Surrogate-model predictions

| Formula | Functional | Remark | Work of separation [J/m²] |
|---|---|---|---|
| Co<sub>2</sub>FeSi(111)/Zr<sub>3</sub>AlN(001) stack | ML-r2SCAN+rVV10 | - | 4.26 |
| Nb<sub>4</sub>AlC<sub>3</sub>(0001)/Ba<sub>4</sub>Sb<sub>2</sub>O(001) stack | ML-r2SCAN+rVV10 | this method failed a lab check: work of separation | 1.37 |
| YGa<sub>2</sub>(0001)/LaRu<sub>2</sub>(111) stack | ML-r2SCAN+rVV10 | - | 2.81 |
| Al(111) on top of Na<sub>2</sub>O(110) (antifluorite type) | ML-r2SCAN+rVV10 | this method failed a lab check: a work of adhesion's change between two substrates | 1.41 |
| PrPt<sub>2</sub>(110)/Rh(100) stack | ML-r2SCAN+rVV10 | - | 4.19 |
| TaN(11-20) [P-6m2]/LaPd<sub>3</sub>(111) stack | ML-r2SCAN+rVV10 | - | 3.42 |
| Pm-3m Ti3AlC(110) on Cmcm DyCl3(010) | ML-r2SCAN+rVV10 | this method failed a lab check: work of separation | 1.37 |
| I4/mmm MoSi2(001) on P-3m1 MgO2H2(0001) | ML-r2SCAN+rVV10 | this method failed a lab check: work of separation | 0.43 |
| Pm-3m Ti3InN(100) on P4/mmm TaRu(101) | ML-r2SCAN+rVV10 | - | 4.29 |
| AuBr(001)/SnO<sub>2</sub>(101) stack | ML-r2SCAN+rVV10 | - | 0.31 |
| SrTiO<sub>3</sub>(100)/KZnF<sub>3</sub>(100) stack | ML-r2SCAN+rVV10 | - | 2.11 |
| Pnma Ba3GeO(010) on Cmc21 Ge2ON2(110) | ML-r2SCAN+rVV10 | - | 2.68 |
| ZnIn<sub>2</sub>Te<sub>4</sub>(001)/RbN<sub>3</sub>(001) stack | ML-r2SCAN+rVV10 | - | 0.44 |
| ScS(100)/hexagonal BN(0001) stack | ML-r2SCAN+rVV10 | this method failed a lab check: work of separation | 0.31 |
| Al<sub>3</sub>Sc(111) on top of B-terminated AlB<sub>2</sub>(0001) (aluminium diboride type) | ML-r2SCAN+rVV10 | this method has passed no lab check, and failed one on pairs that react | 3 |
| Pd<sub>2</sub>B(101)/LiPb(01-12) stack | ML-r2SCAN+rVV10 | - | 1.91 |
| P3121 Se(10-10) on P-3m1 Ge2Sb2Te5(0001) | ML-r2SCAN+rVV10 | - | 0.25 |
| PtSn(10-10)/PbClF(001) stack | ML-r2SCAN+rVV10 | this method failed a lab check: work of separation | 0.31 |
| P6222 NbGe2(0001) on Im-3m W(110) | ML-r2SCAN+rVV10 | - | 4.47 |
| ThS<sub>2</sub>(100)/ZnSe<sub>2</sub>(100) stack | ML-r2SCAN+rVV10 | - | 0.53 |
| VIr<sub>3</sub>(100)/NbBO<sub>4</sub>(110) stack | ML-r2SCAN+rVV10 | this method failed a lab check: work of separation | 2.59 |
| AgScO<sub>2</sub>(01-12)/AlSb(110) stack | ML-r2SCAN+rVV10 | - | 0.64 |
| Cmcm NbB(111) on Pnma PtSi(100) | ML-r2SCAN+rVV10 | - | 3.62 |
| P21212 Pd7Se4(010) on P63/mmc Dy(10-10) | ML-r2SCAN+rVV10 | - | 3.81 |
| YMg(100)/Co<sub>2</sub>MnSi(110) stack | ML-r2SCAN+rVV10 | - | 3.08 |
| Cd(10-10)/Tl(10-10) stack | ML-r2SCAN+rVV10 | - | 0.96 |
| Cu<sub>2</sub>GeTe<sub>3</sub>(010)/Pd<sub>4</sub>S(110) stack | ML-r2SCAN+rVV10 | - | 1.84 |
| CoGa(110)/Cr<sub>2</sub>AlC(10-10) stack | ML-r2SCAN+rVV10 | - | 2.47 |
| Zr<sub>2</sub>InN(0001)/RbN<sub>3</sub>(112) stack | ML-r2SCAN+rVV10 | this method failed a lab check: work of separation | 0.85 |
| InBi(001)/polar orthorhombic ZrO<sub>2</sub>(110) stack | ML-r2SCAN+rVV10 | this method failed a lab check: work of separation | 0.45 |
| Pt(111)/ZrRu(110) stack | ML-r2SCAN+rVV10 | - | 4.76 |
| Ibam Ti6Ge5(011) on Pnma BaCu2S2(001) | ML-r2SCAN+rVV10 | this method failed a lab check: work of separation | 2.71 |